These calculated values have been blurred a little, so none is exact

| Crystal | System | Method | Remark | Transition level above valence band (+6/+4) [eV] |
|---|---|---|---|---|
| monoclinic HfO2 | substitutional C on the O sublattice | approximate HSE06 | the host may rearrange around C_O(+6); C_O(+6) may not be converged | 2.55 |